Formula, Theory, Remark, Φ_Bn [eV]
interface between PdCu and Cd₂SeTe(110), ML-r²SCAN with HSE06 band edges, this method failed a lab check, -0.02
interface between V₃B₂ and GaN(0001), ML-r²SCAN with HSE06 band edges, this method failed a lab check, 0.55